Properties predicted by machine learning for real and hypothetical materials (not calculations).

compound  symmetry  case  functional  remark  result
Si–Al–La–O–N glass (26.5 at.% Si, 7.8 at.% Al, 4.7 at.% La, 39.7 at.% O and 21.4 at.% N)  -  -  an ML model of a learned potential  -  density 3.27 g/cm³
Ge2Ir2Ga  Cmce, orthorhombic  (001)-oriented surface  ML-DFT (PBEsol)  -  surface energy 1.36 J/m2
SrFeRuO6  P312, trigonal  (11-22)-oriented surface, from the bulk band edges  ML-HSE06 hybrid DFT  -  ionization potential 6.99 eV
Si(111)–VNi2 interface, with segregated Pt  -  -  ML-r2SCAN with HSE06 band edges  this method failed a lab check  electron barrier 0.65 eV